ML-DFT (r2SCAN) gives CaNi8Zn4 (I4/mmm) a g(EF) of 0.73 per eV per atom.
ML-r2SCAN+rVV10 predicts that KBa₃Cd₃I₅ (P3m1, no. 156) has a g(EF) of 0.167 per eV per atom.
ML-DFT (r2SCAN) gives Ca₂Mn₁₅Fe₂ (Cm, no. 8) a g(EF) of 0.580 per eV per atom.
ML-DFT (r2SCAN) predicts that Ti₅Nb₅P₆ (Amm2, no. 38) has a g(EF) of 0.600 per eV per atom.
ML-r2SCAN+rVV10 gives Y₂Ga₆Ni₅Ru₃ (P2, no. 3) a g(EF) of 0.490 per eV per atom.
ML-DFT (r2SCAN) gives RhInY₃ (C2/m, no. 12) a g(EF) of 0.632 per eV per atom.
ML-DFT (r2SCAN) gives BaPd₂Sb₂ (P2/m, no. 10) a g(EF) of 0.416 per eV per atom.
ML-r2SCAN+rVV10 gives Sr₃As₁₀Ru₆Rh₆ (P3m1, no. 156) a g(EF) of 0.430 per eV per atom.
ML-DFT (r2SCAN) predicts that ordered Si₀.₅Ge₀.₅Pt₂ (P6₃/mmc, no. 194) has a g(EF) of 0.245 per eV per atom.
ML-DFT (r2SCAN) gives La₂Rh₂TaSeO₂ (P4mm, no. 99) a g(EF) of 0.309 per eV per atom.
ML-DFT (r2SCAN) predicts that Co4Ni (R-3m) has a g(EF) of 0.93 per eV per atom.
ML-DFT (r2SCAN) predicts that Ba₁₂ZrPd₇ (R-3, no. 148) has a g(EF) of 0.629 per eV per atom.
ML-DFT (r2SCAN) gives Sr₄PdGa₃ (Pmm2, no. 25) a g(EF) of 0.677 per eV per atom.
ML-DFT (r2SCAN) gives Mg5Ti8Zn6InPt6 (P4/mbm) a g(EF) of 0.413 per eV per atom.
ML-DFT (r2SCAN) predicts that Ca5Au6P6 (Pmma) has a g(EF) of 0.145 per eV per atom.
ML-DFT (r2SCAN) predicts that Hf₃Au₂Ga (Fd-3m, no. 227) has a g(EF) of 0.660 per eV per atom.